These calculated values have been blurred a little, so none is exact.

For Pnma SrSnO3(010) on P42/nmc HfO2(001), the approximate r2SCAN+rVV10 ideal work of separation (W_sep) is about 1.1 J/m2.
The approximate r2SCAN+rVV10 number for the ideal work of separation (W_sep) of P213 FeSi(100) on P63cm YInO3(10-10) is 2.2 J/m2.
Our approximate r2SCAN+rVV10 estimate of the ideal work of separation (W_sep) for cubic C(110) deposited on monoclinic BiSe2(100) is 2.49 J/m2.
Approximate r2SCAN+rVV10 predicts the ideal work of separation (W_sep) for tetragonal NbAs(103) deposited on orthorhombic Ru2Si(001) to be about 3.2 J/m2.
This section concerns tetragonal TaO2(100) deposited on rhombohedral PdCoO2(0001), whose ideal work of separation (W_sep) in approximate r2SCAN+rVV10 is about 3.40 J/m2.
Evaluating the ideal work of separation (W_sep) for CsCl-type ThTe(100) deposited on orthorhombic Zn2SnO4(001) [spinel (100)] (remark: this method failed a lab check: work of separation) with approximate r2SCAN+rVV10 gives about 3.6 J/m2.
Checked the approximate r2SCAN+rVV10 work of adhesion (W_ad) for bilayer NbS2 (remark: this method failed a lab check: work of separation) and got about 0.4 J/m2.
The approximate r2SCAN+rVV10 prediction for the ideal work of separation (W_sep) of cubic Y2O3(110) deposited on cubic Si(110) is about 2.8 J/m2.
Approximate r2SCAN+rVV10 predicts the ideal work of separation (W_sep) for Cmce Ga(111) on P21/c As2Se3(010) (remark: this method failed a lab check: work of separation) to be about 0.9 J/m2.
Next is a two-layer VRhTe4 slab (remark: this method failed a lab check: work of separation), where approximate r2SCAN+rVV10 puts the work of adhesion (W_ad) at 0.1 J/m2.
